Learned estimates of DFT results for materials that may not exist:

We ran ML-r²SCAN+rVV10 on a-Hf$_{0.87}$La$_{0.09}$Ti$_{0.04}$O$_x$ (remark: a learned potential made the glass) and found that its density is 8.99 g/cm³. When Mg$_{0.7}$Sr$_{0.3}$I$_2$ on top of Ge is calculated with ML-r²SCAN with hybrid band edges (remark: a learned potential made the glass; this method failed a lab check), the electron barrier is 2.70 eV. When the (001) surface of ScHf3Si4 [Pm] is calculated with an ML model of the study of adsorption in HSE06 (starting from r²SCAN's structures), the adsorption energy of Cl by HSE06 is -2.14 eV. We ran ML-r²SCAN+U, with HSE06's ε∞ on RbLi2CrO4 [P21/m] and found that its static dielectric constant is 7.9.